Approximate values from a learned model for possibly hypothetical materials (not simulated directly)

1. GdTiO3 (P-1): ML-r2SCAN+U and HSE06 static dielectric constant 18
2. Sr2P2O7 (I213): ML-r²SCAN static dielectric constant 8
3. LiB4AuO8 (Cmmm): ML-r²SCAN static dielectric constant 5.8
4. ordered Cs₁.₅K₀.₅ZnSn (Pm): ML-r²SCAN static dielectric constant 13
5. K₂Se·5H₂O (Cmcm): ML-r2SCAN and r2SCAN+rVV10 static dielectric constant 6.4
6. AlAsSe₄ (P-42c): ML-r2SCAN and r2SCAN+rVV10 static dielectric constant 8
7. Sb₂MnTi₂O₈ (C2): ML-r2SCAN+U, with HSE06's ε∞ static dielectric constant 28
8. Ra₂AmNbO₆ (P4₁): ML-r2SCAN and HSE06 static dielectric constant 36
9. Al₂Cu₂AsPO₁₀ (C2): ML-r2SCAN and HSE06 static dielectric constant 8
10. InAu(CO₃)₂ (C2/c): ML-r²SCAN static dielectric constant 7
11. Ag2SiP2 (I-42d): ML-r²SCAN static dielectric constant 15
12. Al3Cu3SiSe3S5 (Pmm2): ML-r2SCAN and HSE06 static dielectric constant 8
13. ordered Ga₀.₈₇₅In₀.₁₂₅Sb (Fmm2): ML-r2SCAN and r2SCAN+rVV10 static dielectric constant 17
14. K₂CoSe₂ (Ibam): ML-r2SCAN+rVV10 and HSE06 static dielectric constant 7
15. CsUCl₆ (R-3): ML-r2SCAN+U and HSE06 static dielectric constant 6.1
16. HfGe₃O₈ (Immm): ML-r²SCAN static dielectric constant 19
17. Sr₃Fe₄B₂Pt₃O₁₈ (Pmmm): ML-r²SCAN static dielectric constant 15
18. NaAsTeO₅ (P-1): ML-r²SCAN static dielectric constant 12
19. LaClO₃ (R3m): ML-r²SCAN static dielectric constant 13
20. TlCuCdSiS4 (P31): ML-HSEsol static dielectric constant 13
21. tarapacaite (dipotassium chromate): ML-r²SCAN static dielectric constant 7
22. Ca₂Sn₂OsO₄(SO₄)₅ (P1): ML-r2SCANh static dielectric constant 8
23. C₁₄H₁₆N₂O (P-1): ML-r2SCAN and r2SCAN+rVV10 static dielectric constant 3.9
24. MgInF₅ (P-1): ML-r²SCAN static dielectric constant 6.2